Machine-learning estimates for materials that may not exist:

Task: estimate the ML-DFT-r2SCAN result for Sr3Ni4Ga2 [C2/m].
Answer: reflectance (550 nm) 52 %

Q: What does ML-DFT-r2SCAN give for SrInGaAg [Amm2, no. 38]?
A: The reflectance (550 nm) is 58 %.

Task: estimate the ML-DFT-r2SCAN result for S6MoPd [I4/mmm, no. 139].
Answer: reflectance (550 nm) 37 %

Q: What does ML-DFT-r2SCAN give for Sc4Fe7Ge6 [Im-3m, no. 229]?
A: The reflectance (550 nm) is 52 %.

Q: What does ML-DFT-r2SCAN give for Ho2Zn3Ag [P6/mmm, no. 191]?
A: The reflectance (550 nm) is 57 %.

Task: estimate the ML-DFT-r2SCAN result for NdZn2C2 [P-62c, no. 190].
Answer: reflectance (550 nm) 36 %

Task: estimate the ML-DFT-r2SCAN result for SrFeIn2Al [I-4m2, no. 119].
Answer: reflectance (550 nm) 53 %

Task: estimate the ML-r2SCAN+rVV10 result for HfHgSb2Pd7 [P2/m, no. 10].
Answer: reflectance (550 nm) 54 %